All values below are estimates from a machine-learned model of what the named method would give, not calculations or measurements. Some random noise has been added.

We report the ML-estimated r2SCAN segregation energy (minimum dopant energy over interface sites minus its energy within the semiconductor) for S at a site normally held by Ge placed at the Yb3Ge5-on-Ge(111) interface (remark: an idealized interface) as -2.0 eV.
Method: ML-estimated r2SCAN; property: segregation energy (negative when the best interface site is more stable than a site inside the semiconductor); structure: Te substituting for Ge at the Zr/Ge(111) interface (remark: an idealized interface); value: -2.7 eV.
Q: What is the ML-estimated r2SCAN segregation energy (dopant energy at the best interface site minus that inside the semiconductor) for the Sc interstitial at the Ge(110) face beneath a layer of TiSi (FeB type) (remark: an idealized interface)? A: -2.51 eV.
We consider a single Zn interstitial placed at the NbB-on-Ge(111) interface (remark: an idealized interface), for which the ML-estimated r2SCAN interface segregation energy (lowest-energy interface site minus semiconductor bulk site) is -1.2 eV.
For C substituting for Si at the interface between Y5Ge3 (Mn5Si3 type) and Si(111) (remark: an idealized interface), the interfacial dopant segregation energy expected from ML-estimated r2SCAN is about -1.9 eV.
System: P on the Si sublattice at the buried interface of YB2 (relaxed from COD 1510853)-covered Si(001) (remark: an idealized interface); functional: ML-estimated r2SCAN; solute segregation energy (energy with the dopant at its preferred interface site less that with it in the semiconductor): -1.5 eV.
We report the ML-estimated r2SCAN segregation energy (energy change on moving the dopant from inside the semiconductor to its most stable interface site) for the TiCu/Ge(001) interface with the W_i defect (remark: an idealized interface) as -4.23 eV.
For Be on a host lattice site at the buried interface of Y5Si3-covered Ge(001) (remark: an idealized interface), the segregation energy (final minus initial energy as the dopant leaves the semiconductor interior for the best interface site) at the ML-estimated r2SCAN level of theory is -1.32 eV.
Within ML-estimated r2SCAN, the interfacial segregation energy (energy at the preferred interface site, taking the semiconductor interior as zero) for interstitial Cr at the interface of BaGe on Si(111) (remark: an idealized interface) comes to about -0.87 eV.
This section concerns the Sc interstitial where Sr5Ge3 meets Ge(110) (remark: an idealized interface), whose segregation energy (negative when the best interface site is more stable than a site inside the semiconductor) in ML-estimated r2SCAN is -1.54 eV.
In ML-estimated r2SCAN, the segregation energy (dopant energy at the best interface site minus that inside the semiconductor) associated with one Ga atom in place of a host Si atom at the plane of contact between Au (fcc) and Si(111) (remark: an idealized interface) is -1.0 eV.
The segregation energy (dopant energy at the best interface site minus that inside the semiconductor) that ML-estimated r2SCAN assigns to the Se-on-Si substitution at the interface of CaGe on Si(110) (remark: an idealized interface) is about -2.61 eV.
With exchange and correlation described by ML-estimated r2SCAN, the best-site segregation energy (interface minus semiconductor interior) for Ga occupying one Si site sitting between the PtGe2 film and the Si(110) surface (remark: an idealized interface) is -1.0 eV.
Turning to the Be_Si substitutional defect sitting between the ErSi film and the SiGe(001) surface (remark: an idealized interface), the ML-estimated r2SCAN segregation energy (best interface site versus semiconductor bulk, negative values favour pile-up) amounts to about -1.6 eV.
The ML-estimated r2SCAN data give the dopant segregation energy (best interface site relative to the semiconductor interior, negative if the interface is preferred) for In occupying one Si site at the buried interface of Hf5Ge3-covered SiGe(001) (remark: an idealized interface) as -1.0 eV.
